Rough figures, taken from calculations and perturbed at random

diamond cubic Si, one Au atom in place of a host Si atom next to the S_Si substitutional defect
functional: approximate HSE06
binding energy of the pair in charge state 0: 2.23 eV

zinc-blende GaAs (F-43m), V_Ga-H_i pair
functional: approximate HSE06
remark: v_Ga–H_i can rearrange into a lower defect; v_Ga can rearrange into a lower defect
binding energy in the neutral charge state: 3.31 eV